{"compound": "film of AuNb on amorphous Al2O3", "method": "ML-r2SCAN", "remark": "a learned potential made the glass", "work per unit area to separate the interface without relaxation [J/m²]": 0.89}
{"compound": "film of Pd on amorphous HfSiO4, interfacial oxygen 7 nm⁻²", "method": "ML-r2SCAN", "remark": "a learned potential made the glass", "work per unit area to separate the interface without relaxation [J/m²]": 1.11}